Estimates for ideal, clean interfaces

compound & functional & remark & result \\
\hline
Fm-3m ThN(100) on R-3m Y2C(0001) & surrogate r2SCAN+rVV10 & - & work of separation per unit area 1.33 J/m² \\
cubic Sc$_3$InN(110)/rhombohedral Al$_4$C$_3$(0001) stack & surrogate r2SCAN+rVV10 & this method failed a lab check: work of separation & work of separation per unit area 1.43 J/m² \\
trigonal Ti$_3$O(0001)/cubic ZrMo$_2$(111) stack & surrogate r2SCAN+rVV10 & - & work of separation per unit area 5.71 J/m² \\
orthorhombic HfSi(110)/cubic Rb$_2$S(110) stack & surrogate r2SCAN+rVV10 & this method failed a lab check: work of separation & work of separation per unit area 1.2 J/m² \\
hexagonal Ru(10-11)/tetragonal K$_2$PdCl$_4$(001) stack & surrogate r2SCAN+rVV10 & this method failed a lab check: work of separation & work of separation per unit area 1 J/m² \\
fcc Au(111)/hexagonal MnAs(10-10) stack & surrogate r2SCAN+rVV10 & - & work of separation per unit area 1.49 J/m² \\
Pm-3m KTaO3(110) on F-43m GaAs(110) & surrogate r2SCAN+rVV10 & - & work of separation per unit area 1.08 J/m² \\
Pnma NiSi(111) on Fm-3m YSb(100) & surrogate r2SCAN+rVV10 & - & work of separation per unit area 2.01 J/m² \\
P213 PtAl(111) on P63/mmc AlTi4N3(0001) & surrogate r2SCAN+rVV10 & - & work of separation per unit area 4.63 J/m² \\
cubic ScAs(100)/trigonal PtSe$_2$(0001) stack & surrogate r2SCAN+rVV10 & - & work of separation per unit area 0.45 J/m² \\
tetragonal CuAl$_2$(110)/cubic ZrN(100) stack & surrogate r2SCAN+rVV10 & - & work of separation per unit area 1.94 J/m² \\
rhombohedral Te$_4$O$_9$(0001)/cubic CdTe(111)B stack & surrogate r2SCAN+rVV10 & - & work of separation per unit area 0.46 J/m² \\
antiperovskite Sr$_3$BiN(110)/tetragonal Ba$_2$PbO$_4$(001) stack & surrogate r2SCAN+rVV10 & - & work of separation per unit area 1.09 J/m² \\
cubic TiRu(100)/hexagonal BaAg$_5$(10-10) stack & surrogate r2SCAN+rVV10 & - & work of separation per unit area 2.6 J/m² \\
F-43m NbFeSb(110) on Aea2 Si2CN4(100) & surrogate r2SCAN+rVV10 & - & work of separation per unit area 1.66 J/m² \\
P4/nmm BiOBr(001) on Pnma Sb2Se3(100) & surrogate r2SCAN+rVV10 & - & work of separation per unit area 0.22 J/m² \\
hexagonal AlB$_2$(10-12)/tetragonal BaSe$_3$(100) stack & surrogate r2SCAN+rVV10 & this method failed a lab check: work of separation & work of separation per unit area 1.61 J/m² \\
hexagonal Zr(0001)/cubic HoTl(100) stack & surrogate r2SCAN+rVV10 & - & work of separation per unit area 2.91 J/m² \\
β-Ta$_2$N(0001)/rhombohedral LaAlO$_3$(0001) stack & surrogate r2SCAN+rVV10 & this method failed a lab check: work of separation & work of separation per unit area 1.7 J/m² \\
hexagonal Mg(10-11)/rhombohedral BaTiO$_3$(11-20) stack & surrogate r2SCAN+rVV10 & this method failed a lab check: work of separation & work of separation per unit area 1.26 J/m² \\
cubic Xe(100)/rhombohedral KErTe$_2$(10-11) stack & surrogate r2SCAN+rVV10 & - & work of separation per unit area 0.11 J/m² \\
R-3m RbTbSe2(0001) on P63/mmc SrCuAs(11-20) & surrogate r2SCAN+rVV10 & - & work of separation per unit area 0.47 J/m² \\
hexagonal LaCu$_2$(0001)/rhombohedral As(0001) stack & surrogate r2SCAN+rVV10 & - & work of separation per unit area 1.67 J/m² \\
corundum-structured Al$_2$O$_3$(0001)/Y(0001) interface & surrogate r2SCAN+rVV10 & this method failed a lab check: a work of adhesion's change between two substrates & interface separation energy 2.07 J/m² \\